Compound  Functional  Remark  Separation work [J m⁻²]
HfO2(010) [Pbca]/NdSb(100)  ML-r²SCAN+rVV10  this method failed a lab check  1.4
Cu15Si4(100)/CuGaS2(110)  ML-r²SCAN+rVV10  this method failed a lab check  1.3
PtCoO2(0001)/Sr3SiO(100)  ML-r²SCAN+rVV10  this method failed a lab check  3.4
Ta(110)/SiGe(110), lattice match 2  ML-r²SCAN+rVV10  this method failed a lab check  3.7
P-3m1 CaMg2Sb2(0001) on Fm-3m ZrN(100)  ML-r²SCAN+rVV10  this method failed a lab check  1.2
P4/mmm BaNb7O9(001) on Pnma Sb2Se3(100), fit 2  ML-r²SCAN+rVV10  this method failed a lab check  0.7
MgSc2S4(100)/Ta3N5(001), lattice match 2  ML-r²SCAN+rVV10  this method failed a lab check  1.2
InGaO3(11-20)/BaSrTi2O6(110) [perovskite (100)]  ML-r²SCAN+rVV10  this method failed a lab check  2.0
NbP(101)/InN(11-20)  ML-r²SCAN+rVV10  this method failed a lab check  2.4
IrSi(101)/tetragonal HfO2(001)  ML-r²SCAN+rVV10  this method failed a lab check  1.3
Hf3Ge(100)/Ru(0001)  ML-r²SCAN+rVV10  this method failed a lab check  4.6
CrBr3(0001)/trigonal Si3N4(10-10)  ML-r²SCAN+rVV10  this method failed a lab check  0.4
P63/mmc La(0001) on P-3m1 Pr2O2S(0001)  ML-r²SCAN+rVV10  this method failed a lab check  1.3
Fm-3m ErSb(100) on I-42d CuGaTe2(103)  ML-r²SCAN+rVV10  this method failed a lab check  0.7
P63/mmc Ti2InN(0001) on Pm-3n W(100), fit 2  ML-r²SCAN+rVV10  this method failed a lab check  5.5
BaO(100)/MgS(100)  ML-r²SCAN+rVV10  this method failed a lab check  0.8